- Ba4P2Te (Fd-3m), temp. 300 K: ML-r2SCAN+rVV10 isotopically pure lattice thermal conductivity 1.82 W/mK
- La2SiS4Te (Pbcm), temp. 300 K: ML-r2SCAN meta-GGA isotopically pure lattice thermal conductivity 1.42 W/mK
- Zn4CdSe5 (P-1): ML-r2SCAN meta-GGA directionally averaged lattice thermal conductivity κl at 300 K for a monoisotopic composition (Peierls–Boltzmann equation, r2SCAN) 6.6 W/mK
- YLi3O3 (R-3): ML-r2SCAN meta-GGA directionally averaged lattice thermal conductivity κl at 300 K for a monoisotopic composition (Peierls–Boltzmann equation, r2SCAN) 4.9 W/mK
- ThCe3O8 (Pm-3m), temperature: 300: ML-r2SCAN meta-GGA directionally averaged lattice thermal conductivity κl at 300 K for a monoisotopic composition (Peierls–Boltzmann equation, r2SCAN) 8.1 W/mK
- Hf4Be4Cd2Ba7O21 (Cm): ML-r2SCAN meta-GGA directionally averaged lattice thermal conductivity κl at 300 K for a monoisotopic composition (Peierls–Boltzmann equation, r2SCAN) 1.84 W/mK
- Cr3Sc2S12 (C2/m), temp. 300 K: ML-r2SCAN meta-GGA isotopically pure lattice thermal conductivity 4.6 W/mK
- Bi2Ga3In3S12 (R3), temp. 300 K: ML-r2SCAN meta-GGA isotopically pure lattice thermal conductivity 0.99 W/mK
- Cd2GeS4 (P-42m), temperature: 300: ML-r2SCAN+rVV10 directionally averaged lattice thermal conductivity κl at 300 K for a monoisotopic composition (Peierls–Boltzmann equation, r2SCAN) 4.5 W/mK
- WSeS (tungsten sulfide selenide) (P-3m1): ML-r2SCAN+D4 directionally averaged lattice thermal conductivity κl at 300 K for a monoisotopic composition (Peierls–Boltzmann equation, r2SCAN) 76 W/mK
- NaZr3GaO8 (Cmm2), at 300 K: ML-r2SCAN meta-GGA isotopically pure lattice thermal conductivity 3.9 W/mK
- Cd2MgSe3 (Imm2): ML-r2SCAN meta-GGA directionally averaged lattice thermal conductivity κl at 300 K for a monoisotopic composition (Peierls–Boltzmann equation, r2SCAN) 5.7 W/mK